Task: estimate the ML-r²SCAN+U result for Ca$_{4}$TlTaO$_{8}$ (No. 65) (at 300 K).
Answer: median lifetime (heat carriers) 6.7 ps

Task: estimate the ML-r2SCAN meta-GGA result for ordered CuIn$_{0.5}$Al$_{0.5}$O$_{2}$ (No. 12) (at 300 K).
Answer: median lifetime (heat carriers) 25.5 ps

Task: estimate the ML-r2SCAN meta-GGA result for sodium tetrahydroxyborate (NaB(OH)$_{4}$) (No. 61) (at 300 K).
Answer: median lifetime (heat carriers) 3.31 ps

Task: estimate the ML-r²SCAN+rVV10 result for Be4Te3Se (P-43m) (at 300 K).
Answer: median lifetime (heat carriers) 72 ps

Task: estimate the ML-r2SCAN meta-GGA result for SrTi$_{4}$O$_{9}$ (No. 5) (at 300 K).
Answer: median lifetime (heat carriers) 1.97 ps

Q: What does ML-r2SCAN meta-GGA give for H$_{39}$C$_{32}$N$_{4}$ClO$_{3}$ (No. 82) (at 300 K)?
A: The median lifetime (heat carriers) is 4.7 ps.

Task: estimate the ML-r2SCAN meta-GGA result for NaPrW2O8 (P4/nnc) (at 300 K).
Answer: median lifetime (heat carriers) 6.1 ps

Task: estimate the ML-r²SCAN+rVV10 result for CrZr$_{3}$O$_{8}$ (No. 166) (at 300 K).
Answer: median lifetime (heat carriers) 3.72 ps